Estimated by a model fitted to DFT

1. V3Si(100)/Ba2ZrO4(001) interface: ML-estimated r²SCAN+rVV10 (remark: this method failed a lab check: work of separation) interfacial work of separation 1.6 J/m2
2. V3Sb(110)/HfTe5(010) interface: ML-estimated r²SCAN+rVV10 interfacial work of separation 2.6 J/m2
3. 4H SiC(0001)B/AlGaN2(010) [wurtzite (10-10)] interface: ML-estimated r²SCAN+rVV10 interfacial work of separation 3.2 J/m2
4. Sr(111) in contact with α-cristobalite-type SiO2(101): ML-estimated r²SCAN+rVV10 (remark: this method failed a lab check: a work of adhesion's change between two substrates) interfacial work of separation 0.3 J/m2
5. VTc(100)/BaZnO2(10-12) interface: ML-estimated r²SCAN+rVV10 (remark: this method failed a lab check: work of separation) interfacial work of separation 2.7 J/m2
6. ThNi2(0001)/Ni(111) interface: ML-estimated r²SCAN+rVV10 interfacial work of separation 4.4 J/m2
7. Ta2Ni(110)/TaO2(100) interface: ML-estimated r²SCAN+rVV10 interfacial work of separation 3.6 J/m2
8. YRh2(100)/Cu3VSe4(100) interface: ML-estimated r²SCAN+rVV10 (remark: this method failed a lab check: work of separation) interfacial work of separation 1.9 J/m2